# A fitted model's guesses for materials that may not exist

Task: estimate the ML-DFT-r2SCAN result for MnCu$_2$Ga [P6$_3$/mmc].
Answer: 33 component of the elastic stiffness tensor in Voigt notation 226 GPa

Q: What does ML-DFT-r2SCAN give for Y$_7$Ga$_3$S$_{15}$ [P$\bar{1}$]?
A: The 33 component of the elastic stiffness tensor in Voigt notation is 100 GPa.